Surrogate-model predictions for possibly hypothetical materials (not simulated directly).

When the (110) face of Na3OF (Pm-3m, no. 221) (from the bulk band edges) is calculated with ML-r²SCAN, the VBM depth below vacuum is 2.5 eV.